The following values are all machine-learning estimates of the named functional's results, rather than calculations or measurements. Some random noise has been added.

What does ML-r2SCAN give for the relaxed adhesion energy (work per area to split the interface, minimized over which surface keeps the impurity) of an interface holding 1/4 ML of O between Sn(100) and ruthenium diboride-type OsB<sub>2</sub>(210) (remark: not checked against measurements)? 1.29 J/m².
Entry for the boron-cobalt pair (B$_{\mathrm{i}}$–Co$_{\mathrm{i}}$) in zinc-blende Si$_{0.5}$Ge$_{0.5}$ (an ordered alloy): ML-HSE06 binding energy (positive if they attract) (between neutral defects) = about 2.0 eV.
When interstitial vanadium at the interface that Ge(111) forms with Ir<sub>2</sub>Si (Co2Si type) (remark: an idealized interface) is treated with ML-r2SCAN, the solute segregation energy (energy with the dopant at its preferred interface site less that with it in the semiconductor) is -2.8 eV.
The ML-HSE06 data give the binding energy Eb (neutral pair from neutral constituents, energy released on pairing) for the W–N complex (W_{Ga}–N_{O}) in InGaZnO₄ (P2/m, monoclinic, ordered arrangement of the alloy atoms) as 1.7 eV.
The ML-r2SCAN value of the interfacial work of separation for Os(0001) in contact with ZrO<sub>2</sub>(101) (tetragonal zirconia type) across an interface containing Si at a coverage of 0.71 ML (remark: not checked against measurements) is 1.3 J/m².
The pairing energy for neutral pair from neutral constituents (energy cost of separating the pair) for the (W_{B} + Li_{i}) complex in hexagonal boron nitride, according to ML-HSE06, is 1.96 eV.
Question: For the Os(0001)/HfO<sub>2</sub>(101) (tetragonal zirconia type) stack with 1.3e15 atoms/cm² of C between the layers (remark: this method failed a lab check: a work of adhesion's change between two substrates), what is the interfacial work of separation (both surfaces relaxed, impurity retained by the one that binds it more strongly) in ML-r²SCAN+rVV10? Answer: about 1.2 J/m².
Q: What is the ML-HSE06 overall binding energy for a complex of one vacancy and one S and two As on adjoining lattice sites in α-germanium (remark: all defects neutral)? A: 5.55 eV.
System: the cobalt-tantalum pair (Co_{Ge}–Ta_{Ge}) in zincblende SiGe (ordered alloy phase); functional: ML-HSE06; pairing energy for neutral pair from neutral constituents (energy released on pairing): about 2.0 eV.
